# ML estimates for materials that may not exist

When a neutral Ge-site vacancy (VGe) in monoclinic ordered TiGe$_{0.75}$Si$_{0.25}$ in P2$_{1}$/m (at the Ge-rich extreme) is calculated with ML-r2SCAN, the ΔE$_{f}$ without atomic relaxation is 2.50 eV.

We ran ML-r2SCAN+rVV10 on a neutral Bi-site vacancy (VBi) in rhombohedral Bi$_{2}$S$_{3}$ in R-3m (at the Bi-rich extreme) and found that its ΔE$_{f}$ without atomic relaxation is 4.47 eV.

When a neutral Sc vacancy in LiScO2 in R-3m (Sc-rich) is calculated with ML-r2SCAN, the ΔE$_{f}$ without atomic relaxation is 15.7 eV.

We ran ML-r2SCAN on a neutral Li-site vacancy (v$_\text{Li}$) in orthorhombic LiRaVO$_{4}$ in Pnma (at the Li-rich extreme) and found that its ΔE$_{f}$ without atomic relaxation is 5.9 eV.

When a neutral Cl vacancy in SrCdInCl5 in C2/c (Cl-rich) is calculated with ML-r2SCAN+rVV10, the ΔE$_{f}$ without atomic relaxation is 3.97 eV.

When a neutral Ni vacancy in NiGe in P213 (Ni-rich) is calculated with ML-r2SCAN, the ΔE$_{f}$ without atomic relaxation is 0.65 eV.

We ran ML-r2SCAN on a neutral Ag vacancy in Ag2HgGeSe2O2 in Pc (Ag-rich) and found that its ΔE$_{f}$ without atomic relaxation is 0.89 eV.

When a neutral vanadium-site vacancy (v$_\text{V}$) in tetragonal SmVO$_{4}$ in I4$_{1}$/amd (at the V-rich extreme) is calculated with ML-r2SCAN, the ΔE$_{f}$ without atomic relaxation is 17.6 eV.

When a neutral Ru-site vacancy (VRu) in hexagonal CaZnNi$_{4}$Ru$_{2}$ in P6$_{3}$/mmc (at the Ru-rich extreme) is calculated with ML-r2SCAN, the ΔE$_{f}$ without atomic relaxation is 1.42 eV.

We ran ML-r2SCAN on a neutral Ba-site vacancy (VBa) in orthorhombic Ba$_{3}$Pd$_{2}$In$_{2}$ in Immm (at the Ba-rich extreme) and found that its ΔE$_{f}$ without atomic relaxation is 2.24 eV.

We ran ML-r2SCAN on a neutral F-site vacancy (VF) in orthorhombic Ba$_{2}$GeF$_{6}$ in Cmce (at the F-rich extreme) and found that its ΔE$_{f}$ without atomic relaxation is 6.1 eV.

When a neutral S vacancy in Mg4SSe3 in R3m (S-rich) is calculated with ML-r2SCAN+rVV10, the ΔE$_{f}$ without atomic relaxation is 4.91 eV.